Estimates for ideal, clean interfaces

Calculations on Fm-3m RbH(100) on I4/mmm Rb2CaH4(001) with ML-predicted r2SCAN+rVV10 yield a work of separation of 0.17 J/m².
Calculations on Pm-3m ZrRh3(110) on Pm-3m Ba3SnO(110) with ML-predicted r2SCAN+rVV10 yield a work of separation of 1.92 J/m².
With ML-predicted r2SCAN+rVV10, we obtain for V (110) [Im-3m] on a CuInSe2 (101) [I-42d] substrate (remark: this method failed a lab check: work of separation) a work of separation of 2.73 J/m².
With ML-predicted r2SCAN+rVV10, we obtain for Pna21 BiInO3(010) on P21/c As2S3(010) a work of separation of 0.54 J/m².
With ML-predicted r2SCAN+rVV10, we obtain for YPd3 (110) [Pm-3m] on a ScF3 (110) [Pm-3m] substrate (remark: this method failed a lab check: work of separation) a work of separation of 1.46 J/m².
With ML-predicted r2SCAN+rVV10, we obtain for Ru (0001) [P6_3/mmc] on a CaMg2Bi2 (10-11) [P-3m1] substrate (remark: this method failed a lab check: work of separation) a work of separation of 1.67 J/m².
Calculations on AuZn (100) [Pm-3m] on a PbS (111) [Fm-3m] substrate with ML-predicted r2SCAN+rVV10 (remark: this method failed a lab check: work of separation) yield a work of separation of 0.85 J/m².
With ML-predicted r2SCAN+rVV10, we obtain for Nb3Te (111) [Pm-3n] on a CuS (0001) [P6_3/mmc] substrate a work of separation of 3.8 J/m².
Calculations on CoSi (100) [P2_13] on a NbP (101) [I4_1md] substrate with ML-predicted r2SCAN+rVV10 yield a work of separation of 3.24 J/m².
Calculations on V2AlC (10-10) [P6_3/mmc] on a B6P (10-11) [R-3m] substrate with ML-predicted r2SCAN+rVV10 (remark: this method failed a lab check: work of separation) yield a work of separation of 2.15 J/m².
Calculations on P63/mmc Mo2GaC(10-10) on F-43m ScNiSb(110) with ML-predicted r2SCAN+rVV10 (remark: this method failed a lab check: work of separation) yield a work of separation of 1.74 J/m².